Surrogate-model predictions

estimated HSE06 run on monoclinic ZrO2, Mo_Zr-S_O pair (remark: shallow levels aren't counted) finished: transition level above valence band (+8/+6) = 0.61 eV
ML-r2SCAN run on ZnTe, I(Te) diffusing via V(Te) carrying total charge +1, zinc-blende finished: migration barrier = 2 eV
estimated HSE06 run on diamond-cubic Ge, Cd on Ge's site next to Co on Ge's site finished: energy released by the reaction Cd_Ge(-2) + Co_Ge(0) + h⁺ → Cd_Ge–Co_Ge(-1) = 0.62 eV
estimated r2SCAN run on La2O3 (P-3m1), Br migration by the interstitial mechanism, hexagonal, charge -1 finished: kinetic barrier to long-range diffusion = 0.9 eV